Cr3SiN2 (space group P6_3/mmc), (10-10) slab / ML-RPBE / hydrogen adsorption energy calculated with the RPBE functional: -0.1 eV
Ni4Y2GeSi3 (space group P-4m2) / ML-r2SCAN / plasma frequency: 4.9 eV
crystalline IrC/a-ZrO2 interface / ML-r2SCAN (remark: a learned potential made the glass) / work of separation W_sep without relaxation: 2.0 J/m2
MgS0.1875Se0.8125/Hg0.5625Cd0.4375S0.4375Se0.5625 interface, pseudomorphic on InP(110) / ML-HSE06+SOC (remark: this method failed a lab check) / conduction-band edge of Hg0.5625Cd0.4375S0.4375Se0.5625 above that of MgS0.1875Se0.8125: -1.6 eV
Bi2CaCu (space group P4/mmm), (111) slab / ML-r2SCAN / work function Φ: 3.8 eV
Ta(110) on BeAl2O4(100) (olivine structure) / ML-r2SCAN+rVV10 (remark: this method failed a lab check) / work of separation: 2.1 J/m2
C6H8AgBrN2 (space group P2_1/c) / ML-r2SCAN+rVV10 and HSE06 / static relative permittivity: 4.4
non-crystalline Se0.86Zn0.14 / ML-r2SCAN with HSE06's shift (remark: a learned potential made the glass; this method failed a lab check) / predicted Tauc bandgap E_g: 1.4 eV
Sr2CuS3O9 (space group P-1) / ML-r2SCAN and HSE06 / static relative permittivity: 7
orthorhombic Ca2Si(100) with a cubic TiN(100) overlayer, lattice match 2 / ML-r2SCAN+rVV10 with HSE06 band edges (remark: this method failed a lab check) / φ_Bn: 0.5 eV
non-crystalline B0.48Fe0.3Ni0.22 / ML-r2SCAN (remark: a learned potential made the glass) / dens.: 6.9 g/cc
monolayer BiOBr on Ti(10-11) / ML-r2SCAN+rVV10 with HSE06 band edges (remark: this method failed a lab check) / φ_Bn: -0.5 eV
Ca3Sr2C3P2 (space group Pnma), (P_Ca + Ca_P) defect complex, charge: 0 / ML-r2SCAN / swap energy ΔE_swap for two nearby atoms: 5.8 eV
LiYZnP2 (space group P-1) / ML-r2SCAN / average lattice thermal conductivity κ_L at 300 K without isotope scattering (Boltzmann transport equation, r2SCAN): 4 W/mK
H2Mg2Cl9 (space group C2/c) / ML-r2SCAN+U+rVV10 / bulk modulus K: 14 GPa
SnHf5Sb3 (space group P6_3/mcm), (0001) slab / ML-r2SCAN / surface formation energy: 1.2 J/m2